Estimated by a model fitted to DFT

We ran ML-r2SCAN+rVV10 on Pm-3m Ti3AlC(100) on P4/nmm BaHCl(001) (remark: this method failed a lab check: work of separation) and found that its work of separation is 0.95 J/m². When the FeAl$_3$Si$_2$ (110)/TaB$_2$ (10-11) interface is calculated with ML-r2SCAN+rVV10, the work of separation is 2.63 J/m². We ran ML-r2SCAN+rVV10 on the TaIr$_3$ (110)/Sc$_2$C (01-11) interface and found that its work of separation is 4.12 J/m². When the TaB (010)/Ga$_2$Te$_5$ (101) interface is calculated with ML-r2SCAN+rVV10 (remark: this method failed a lab check: work of separation), the work of separation is 3.24 J/m².